Rough figures, taken from calculations and perturbed at random

| formula | case | theory | remark | binding energy (positive if they attract) (Ga_Si(0) + v_Si(0) → Ga_Si–v_Si(0)) [eV] |
|---|---|---|---|---|
| 4H-SiC | Ga on Si's site next to a vacancy of Si | approximate HSE06 | Ga_Si–v_Si(0) can rearrange into a lower defect; Ga_Si–v_Si can rearrange into a lower defect; v_Si can rearrange into a lower defect | 0.25 |